Neural-network predictions for real and hypothetical materials.

ML-r2SCANh predicts that CaIn2Te4 (P2/m) has an E_form of -0.87 eV/atom.
an ML model of a dielectric-dependent hybrid+SOC predicts that the interface of SrZrO3 with SrZrxTi1−xO3 (x = 0.25), (001) orientation, at the in-plane lattice constant of BaHf0.25Ti0.75O3 (remark: this method failed a lab check) has a conduction-band offset (SrZr0.25Ti0.75O3 minus SrZrO3) of -1.68 eV.
ML-r2SCAN predicts that HgAl2Se4 (I-4) has an orientation-averaged linear expansion coefficient α(300 K) of 8.3 10⁻⁶/K.
ML-r2SCAN with HSE06 band edges gives an Al_C center in C16H18 (C2/c) (remark: further charges may be stable) a (0/1−) defect level above the top of the valence band of 2.92 eV.
ML-r2SCAN gives Tl2Ce4O11 (P21/c) an E_form of -2.77 eV/atom.
ML-r2SCAN+rVV10 gives Sr3P2O8(01-12)/orthorhombic CsPbBr3(010) (remark: this method failed a lab check) an interfacial work of separation of 0.71 J/m2.
ML-r2SCAN and r2SCAN+rVV10 gives MgZrNi3Te3O12 (P21/c) a high-frequency dielectric constant ε∞ of 4.61.
ML-r2SCAN predicts that Zr in contact with InP(100) has an interface energy E_int of -2.19 J/m2.
ML-r2SCAN+rVV10 predicts that Sr14SnSe16 (Cm) has a static k value of 11.5.
ML-HSE06+SOC gives the interface of InxAl1−xN (x = 0.25) with AlxGa1−xN (x = 0.875), (0001) orientation, at the in-plane lattice constant of AlN (remark: this method failed a lab check) a valence-band offset (In0.25Al0.75N minus Al0.875Ga0.125N) of 0.64 eV.
ML-r2SCAN gives the Tc3Ti/ZrO2 interface (remark: a learned potential made the glass) an unrelaxed work of separation of 3.21 J/m2.
ML-r2SCAN gives a stack with a mixed oxide of cesium (75%) and magnesium (25%) between amorphous SiO2 and amorphous HfO2 (remark: a learned potential made the glass; this method failed a lab check; the HfO2 is largely crystalline) a ΔVT of -1.871 V.